Surrogate-model predictions

At the surrogate r2SCAN+rVV10 level, Pt(001) on Ta3N5(011) (pseudobrookite structure) (remark: this method failed its lab check) shows a work of separation (WoS) of 2.3 J/m^2.
According to surrogate r2SCAN+rVV10, Ir2P (100) (Fm-3m)/AlGaAs2 (001) (P-4m2) [zincblende (100)] (remark: this method failed a lab check: work of separation) has a work of interfacial separation of 3.1 J/m^2.
According to surrogate r2SCAN+rVV10, Pm-3m ErMg(100) on P6/mmm LaGa2(10-12) has a work of interfacial separation of 2.4 J/m^2.
According to surrogate r2SCAN+rVV10, La (001) in contact with N-terminated ε-TaN-structured TaN (11−21) (remark: this method has passed no lab check, and failed one on pairs that react) has a work of separation (WoS) of 3.1 J/m^2.
At the surrogate r2SCAN+rVV10 level, Sn (110) (I41/amd)/Ti (10-10) (P63/mmc) shows a work of interfacial separation of 3.1 J/m^2.
According to surrogate r2SCAN+rVV10, Cu3TaSe4 (110) (P-43m)/KNdTe2 (10-14) (R-3m) has a work of interfacial separation of 0.6 J/m^2.
At the surrogate r2SCAN+rVV10 level, P-3m1 Ag2F(01-11) on Cmcm HfGe2(021) shows a work of interfacial separation of 1.4 J/m^2.
At the surrogate r2SCAN+rVV10 level, P4/mbm V3B2(201) on Fm-3m PtSn2(110) shows a work of interfacial separation of 2.6 J/m^2.
According to surrogate r2SCAN+rVV10, Ti3O (10-11) (P-31c)/Ca2SiO4 (100) (Pnma) (remark: this method failed a lab check: work of separation) has a work of interfacial separation of 1.4 J/m^2.
According to surrogate r2SCAN+rVV10, Ca2Ta2O7 (100) (Fd-3m)/Cu2ZnGeS4 (001) (I-42m) has a work of interfacial separation of 0.8 J/m^2.
According to surrogate r2SCAN+rVV10, TiC (100) (Fm-3m)/Ca4Bi2O (001) (I4/mmm) (remark: this method failed a lab check: work of separation) has a work of interfacial separation of 0.7 J/m^2.
At the surrogate r2SCAN+rVV10 level, BaSnO3 (100) (Pm-3m)/BiOBr (001) (P4/nmm) shows a work of interfacial separation of 0.4 J/m^2.
According to surrogate r2SCAN+rVV10, LuMg (111) (Pm-3m)/RbCl (110) (Fm-3m) (remark: this method failed a lab check: work of separation) has a work of interfacial separation of 0.6 J/m^2.
According to surrogate r2SCAN+rVV10, HoTe (100) (Fm-3m)/Ti3AlC (111) (Pm-3m) has a work of interfacial separation of 2 J/m^2.
At the surrogate r2SCAN+rVV10 level, P63/mmc Ru(0001) on R-3c Ni3C(11-23) shows a work of interfacial separation of 4.8 J/m^2.
At the surrogate r2SCAN+rVV10 level, Gd2BiO2 (001) (I4/mmm)/NdPt2 (111) (Fd-3m) shows a work of interfacial separation of 2.9 J/m^2.